{"compound": "rhenium(0001)/Ca-terminated calcium titanate (010) stack", "method": "ML-r2SCAN+rVV10", "remark": "this method failed a lab check", "work of separation [J m-2]": 1.19}
{"compound": "tungsten(110)/N-terminated ε-TaN-type tantalum nitride (11−21) stack", "method": "ML-r2SCAN+rVV10", "remark": "this method failed a lab check", "work of separation [J m-2]": 4.01}